Machine-learning estimates, not calculations

Crystal  Symmetry  System  Method  Remark  Result
monoclinic HfO2  P21/c  yttrium at a hafnium site paired with a nitrogen atom at an interstitial site  ML-estimated HSE06  -  binding energy (positive if they attract) (Y_Hf(-1) + N_i(+1) → Y_Hf–N_i(0)) 0.56 eV
3C-SiC  -  Sb-on-C substitution in the first coordination shell of the Au_Si substitutional defect  surrogate HSE06  shallow levels aren't counted  position of the 0/-1 level above the VBM 1.24 eV